Estimated by a model fitted to DFT

At the surrogate r2SCAN+rVV10 level, a ScRh<sub>3</sub>(100)/ScAlN<sub>2</sub>(010) [wurtzite (10-10)] junction (remark: this method failed a lab check: work of separation) shows a work of separation of 2.77 J/m². At the surrogate r2SCAN+rVV10 level, a TmIn<sub>3</sub>(110)/K<sub>2</sub>SiF<sub>6</sub>(110) junction (remark: this method failed a lab check: work of separation) shows a work of separation of 0.5 J/m². At the surrogate r2SCAN+rVV10 level, Ia-3 Y2O3(110) on Pm-3m Sr3BiN(110) shows a work of separation of 1.04 J/m². At the surrogate r2SCAN+rVV10 level, a Ti<sub>2</sub>O(01-11)/ZrB<sub>2</sub>(11-20) junction shows a work of separation of 3.64 J/m². At the surrogate r2SCAN+rVV10 level, a Nb<sub>3</sub>Ge(111)/InSiTe<sub>3</sub>(0001) junction (remark: this method failed a lab check: work of separation) shows a work of separation of 2.38 J/m². At the surrogate r2SCAN+rVV10 level, a Ca<sub>3</sub>SnO(110)/cubic SrZrO<sub>3</sub>(110) junction shows a work of separation of 0.86 J/m². At the surrogate r2SCAN+rVV10 level, Im-3m K(110) on P42/nmc Nb4O5(201) shows a work of separation of 0.69 J/m². At the surrogate r2SCAN+rVV10 level, P-421c Pd4S(110) on Fm-3m Rh(100) shows a work of separation of 3.74 J/m². At the surrogate r2SCAN+rVV10 level, a CaO(100)/Ba<sub>2</sub>BiSbO<sub>6</sub>(10-14) junction shows a work of separation of 0.86 J/m². At the surrogate r2SCAN+rVV10 level, a CaMg<sub>2</sub>Bi<sub>2</sub>(0001)/CdTe(111)B junction shows a work of separation of 0.93 J/m². According to surrogate r2SCAN+rVV10, a SrTl(100)/InP(100) junction (remark: this method failed a lab check: work of separation) has a work of separation of 2.22 J/m². At the surrogate r2SCAN+rVV10 level, a TiSe<sub>2</sub>(0001)/Mn<sub>2</sub>Au(001) junction shows a work of separation of 1.49 J/m². According to surrogate r2SCAN+rVV10, a NbRu(111)/Ta<sub>5</sub>B<sub>6</sub>(010) junction has a work of separation of 5.92 J/m². According to surrogate r2SCAN+rVV10, a Be(0001)/NbTe<sub>2</sub>(20-1) junction has a work of separation of 0.47 J/m². At the surrogate r2SCAN+rVV10 level, Ni(111)/NiGe(011) (remark: this method has passed no lab check, and failed one on pairs that react) shows a work of separation of 3.11 J/m². According to surrogate r2SCAN+rVV10, a FePt(100)/ZnSnSb<sub>2</sub>(110) junction (remark: this method failed a lab check: work of separation) has a work of separation of 2.47 J/m². At the surrogate r2SCAN+rVV10 level, a MgGeAs<sub>2</sub>(001)/UO<sub>3</sub>(100) junction shows a work of separation of 1.51 J/m². According to surrogate r2SCAN+rVV10, a HfN(100)/Nb<sub>3</sub>B<sub>2</sub>(110) junction has a work of separation of 3.49 J/m². According to surrogate r2SCAN+rVV10, a Be(10-10)/Mo<sub>3</sub>Al<sub>2</sub>C(100) junction has a work of separation of 3.72 J/m². At the surrogate r2SCAN+rVV10 level, an AlSb(110)/InAs(100) junction shows a work of separation of 0.89 J/m². According to surrogate r2SCAN+rVV10, a ZnTe(110)/InS(010) junction has a work of separation of 0.6 J/m². At the surrogate r2SCAN+rVV10 level, an Ag(111)/YCrO<sub>3</sub>(001) junction (remark: this method failed a lab check: work of separation) shows a work of separation of 1.04 J/m². At the surrogate r2SCAN+rVV10 level, a HoTe(100)/MgB<sub>2</sub>(10-11) junction shows a work of separation of 1.3 J/m². At the surrogate r2SCAN+rVV10 level, P6222 NbSi2(10-10) on P63/mmc Ho(0001) shows a work of separation of 3.5 J/m². At the surrogate r2SCAN+rVV10 level, a Na<sub>2</sub>O(111)/ε-GaSe(0001) junction shows a work of separation of 0.29 J/m². At the surrogate r2SCAN+rVV10 level, a Nb<sub>2</sub>B<sub>3</sub>(010)/PtGe<sub>2</sub>(101) junction shows a work of separation of 3.65 J/m². At the surrogate r2SCAN+rVV10 level, a CoGa(110)/LaRhO<sub>3</sub>(100) junction (remark: this method failed a lab check: work of separation) shows a work of separation of 2.04 J/m². At the surrogate r2SCAN+rVV10 level, Im-3m Na(100) on P6/mmm BaAg5(0001) shows a work of separation of 1.14 J/m². According to surrogate r2SCAN+rVV10, Ni(001)/WO<sub>3</sub>(−101) (remark: this method failed a lab check: a work of adhesion's change between two substrates) has a work of separation of 1.2 J/m². According to surrogate r2SCAN+rVV10, a FeNi<sub>3</sub>(100)/TiW(100) [bcc (100)] junction has a work of separation of 4.79 J/m². According to surrogate r2SCAN+rVV10, Fd-3m MgIn2S4(100) on F-43m CuBr(100) has a work of separation of 1.18 J/m². According to surrogate r2SCAN+rVV10, Fm-3m Ni(111) on C2/c SrSiO3(10-1) (remark: this method failed a lab check: work of separation) has a work of separation of 0.8 J/m².